Machine-learning estimates, not calculations

Crystal, Theory, Remark, Ideal work of separation [J m-2]
Ag(111) (Fm-3m) on a CuI(0001)B (P6₃mc) substrate, surrogate r2SCAN+rVV10, this method failed a lab check: work of separation, 0.4
PaAs₂(001) (P4/nmm) on a SrNbO₃(010) (Pnma) substrate, surrogate r2SCAN+rVV10, -, 1.8
Cmcm Pd3S(001) on R-3m NaLuS2(0001), surrogate r2SCAN+rVV10, this method failed a lab check: work of separation, 1.1
Pm-3m BaNbO3(111) on Im-3m Na(111), surrogate r2SCAN+rVV10, -, 1.1
TiRu(110) (Pm-3m) on an Ir₄Si₅(001) (P2₁/m) substrate, surrogate r2SCAN+rVV10, -, 4
Pt₃Te₄(0001) (R-3m) on a Ba₅Nb₄O₁₅(0001) (P-3m1) substrate, surrogate r2SCAN+rVV10, this method failed a lab check: work of separation, 0.4
AuSn(10-11) (P6₃/mmc) on a ThRh₃(110) (Pm-3m) substrate, surrogate r2SCAN+rVV10, -, 3.5
ZnTe(110) (F-43m) on a Ca₄Bi₂O(001) (I4/mmm) substrate, surrogate r2SCAN+rVV10, -, 0.3